Estimated by a model fitted to DFT

Task: estimate the ML-HSE06 result for the La_Hf-Na_Hf complex in ferroelectric orthorhombic HfO2.
Answer: binding energy of the +1 complex 0.77 eV

Q: What does ML-HSE06 give for a missing O atom next to an extra, interstitial K atom in wurtzite ZnO (P63mc) (remark: shallow levels aren't counted)?
A: The +3/+1 level, VBM-referenced is 1.13 eV.